Machine-learning estimates, not calculations

gallium mononitride, barium replacing gallium next to a gallium-site vacancy
functional: ML-HSE06
binding energy (positive if they attract) (Ba_Ga(-1) + v_Ga(-3) → Ba_Ga–v_Ga(-4)): -0.21 eV